Machine-learning estimates, not calculations

monoclinic ZrO2, Cd on Zr's site next to N on O's site by ML-estimated HSE06 (remark: shallow levels aren't counted) -> +2/+1 level relative to the VBM 1.99 eV